Compound; Symmetry; Functional; Result
NiBi2Si3; Fmmm, no. 69; ML-DFT-r2SCAN; elastic constant (C66) 27.8 GPa
RuCoS4; P2_1/c, no. 14; ML-DFT-r2SCAN; spin polarisation of current 98 %